{"compound": "Au2Zr3", "space_group": "P4/mbm, #127", "method": "ML-DFT-r2SCAN", "cohesive energy per atom with spin-orbit coupling (SOC) [eV per atom]": 5.30}
{"compound": "InAl3Hf4", "space_group": "Pmmm, #47", "method": "ML-DFT-r2SCAN", "cohesive energy per atom with spin-orbit coupling (SOC) [eV per atom]": 5.01}
{"compound": "RhFeTa", "space_group": "P-6m2, #187", "method": "ML-DFT-r2SCAN", "cohesive energy per atom with spin-orbit coupling (SOC) [eV per atom]": 6.02}
{"compound": "ReTlI6", "space_group": "R-3, #148", "method": "ML-r2SCAN+rVV10", "cohesive energy per atom with spin-orbit coupling (SOC) [eV per atom]": 2.32}
{"compound": "Au2CaF8", "space_group": "I422, #97", "method": "ML-DFT-r2SCAN", "cohesive energy per atom with spin-orbit coupling (SOC) [eV per atom]": 3.55}
{"compound": "Sr4CuNiGe6Au8", "space_group": "I-4m2, #119", "method": "ML-DFT-r2SCAN", "cohesive energy per atom with spin-orbit coupling (SOC) [eV per atom]": 3.84}
{"compound": "ZnPt2Mn", "space_group": "Pmmm, #47", "method": "ML-DFT-r2SCAN", "cohesive energy per atom with spin-orbit coupling (SOC) [eV per atom]": 4.40}
{"compound": "Ba2InHgPo2Bi3", "space_group": "R-3m, #166", "method": "ML-r2SCAN+rVV10", "cohesive energy per atom with spin-orbit coupling (SOC) [eV per atom]": 2.56}
{"compound": "Sn3Ba3Sr4N2", "space_group": "Cmmm, #65", "method": "ML-DFT-r2SCAN", "cohesive energy per atom with spin-orbit coupling (SOC) [eV per atom]": 3.38}
{"compound": "ZnPt5Ti4", "space_group": "P4/mmm, #123", "method": "ML-DFT-r2SCAN", "cohesive energy per atom with spin-orbit coupling (SOC) [eV per atom]": 5.54}
{"compound": "GaMn4Y", "space_group": "F-43m, #216", "method": "ML-DFT-r2SCAN", "cohesive energy per atom with spin-orbit coupling (SOC) [eV per atom]": 3.43}
{"compound": "Ba2Ni4SnSb3", "space_group": "P-4m2", "method": "ML-DFT-r2SCAN", "cohesive energy per atom with spin-orbit coupling (SOC) [eV per atom]": 3.82}